Estimates for ideal, clean interfaces

crystal	theory	remark	result
interface between Pt(111) and Mg-ended aluminium diboride-type MgB2(0001)	ML-r2SCAN+rVV10	this method has passed no lab check, and failed one on pairs that react	interface separation energy 4.3 J/m2
orthorhombic IrSi(010)/cubic TiIr3(111) interface	ML-r2SCAN+rVV10	-	work of separation per unit area 4.5 J/m2
tetragonal Nb3B2(110)/cubic YZn(111) interface	ML-r2SCAN+rVV10	-	work of separation per unit area 3.6 J/m2
monoclinic Y2Si2O7(010)/hexagonal CaP(10-10) interface	ML-r2SCAN+rVV10	-	work of separation per unit area 1.2 J/m2
monoclinic ZrTe3(001)/β-ZrMo2O8(001) interface	ML-r2SCAN+rVV10	this method failed a lab check: work of separation	work of separation per unit area 0.4 J/m2
zircon-type GdVO4(100)/hexagonal CaIn2P2(0001) interface	ML-r2SCAN+rVV10	-	work of separation per unit area 0.9 J/m2
tetragonal Mn2Au(001)/tetragonal TaTe4(100) interface	ML-r2SCAN+rVV10	-	work of separation per unit area 1.8 J/m2
tetragonal ZnGa2Te4(001)/cubic CoCr2O4(100) interface	ML-r2SCAN+rVV10	-	work of separation per unit area 1.4 J/m2
hexagonal WC(10-11)/orthorhombic Sr2Sn(100) interface	ML-r2SCAN+rVV10	this method failed a lab check: work of separation	work of separation per unit area 1.7 J/m2
cubic LaMg2(100)/bcc Cs(100) interface	ML-r2SCAN+rVV10	-	work of separation per unit area 0.6 J/m2
interface between Ag(001) and spinel-type MgAl2O4(001)	ML-r2SCAN+rVV10	this method failed a lab check: a work of adhesion's change between two substrates	interface separation energy 0.7 J/m2
P63/mmc Be(0001) on Fm-3m NiO(100)	ML-r2SCAN+rVV10	this method failed a lab check: work of separation	work of separation per unit area 1.3 J/m2
cubic Nb3Sn(110)/B2 TiRe(110) interface	ML-r2SCAN+rVV10	-	work of separation per unit area 5.3 J/m2
trigonal PtSe2(0001)/trigonal TiTe2(0001) interface	ML-r2SCAN+rVV10	-	work of separation per unit area 0.4 J/m2
cubic BaSnO3(110)/cubic Y2Ti2O7(110) interface	ML-r2SCAN+rVV10	-	work of separation per unit area 1.2 J/m2
hexagonal CuAlO2(11-20)/hexagonal BaNiO3(10-10) interface	ML-r2SCAN+rVV10	-	work of separation per unit area 0.7 J/m2
Pm-3m NdHg(111) on F-43m InSb(111)A	ML-r2SCAN+rVV10	this method failed a lab check: work of separation	work of separation per unit area 1.8 J/m2
P63/mmc Pt2B(10-10) on Pm-3m TiRu(110)	ML-r2SCAN+rVV10	-	work of separation per unit area 4.8 J/m2
I4/mmm In(110) on I-42d CuBS2(101)	ML-r2SCAN+rVV10	this method failed a lab check: work of separation	work of separation per unit area 1.1 J/m2
hexagonal Pt2Ge(10-11)/cubic ZrIr3(110) interface	ML-r2SCAN+rVV10	-	work of separation per unit area 3.9 J/m2
I41/amd Mo2N(001) on Fm-3m LaTe(100)	ML-r2SCAN+rVV10	-	work of separation per unit area 1.4 J/m2
interface between Ag(001) and scheelite-type SrMoO4(112)	ML-r2SCAN+rVV10	this method failed a lab check: a work of adhesion's change between two substrates	interface separation energy 0.6 J/m2
monoclinic Bi2In4S9(001)/cubic SrN2O6(110) interface	ML-r2SCAN+rVV10	-	work of separation per unit area 0.4 J/m2
cubic RuAl(100)/orthorhombic Sr2Sn(001) interface	ML-r2SCAN+rVV10	this method failed a lab check: work of separation	work of separation per unit area 2.5 J/m2
hexagonal Be(0001)/hexagonal Sc5Si3(0001) interface	ML-r2SCAN+rVV10	-	work of separation per unit area 2.5 J/m2
interface between CuPd(110) and matlockite-type LaOCl(001)	ML-r2SCAN+rVV10	this method failed a lab check: a work of adhesion's change between two substrates	interface separation energy 0.7 J/m2
cubic Fe3O4(100)/orthorhombic PtGe2(110) interface	ML-r2SCAN+rVV10	-	work of separation per unit area 1.1 J/m2
cubic KTaO3(110)/cubic C(110) interface	ML-r2SCAN+rVV10	-	work of separation per unit area 1.3 J/m2
L12 Ni3Si(111)/cubic InP(100) interface	ML-r2SCAN+rVV10	this method failed a lab check: work of separation	work of separation per unit area 2.6 J/m2
cubic Mg2Sn(110)/orthorhombic Ag2BaSnS4(001) interface	ML-r2SCAN+rVV10	-	work of separation per unit area 0.9 J/m2
hexagonal MoSe2(0001)/cubic ScPdSb(110) interface	ML-r2SCAN+rVV10	-	work of separation per unit area 0.6 J/m2
hexagonal C(0001)/orthorhombic Y4C5(010) interface	ML-r2SCAN+rVV10	-	work of separation per unit area 0.9 J/m2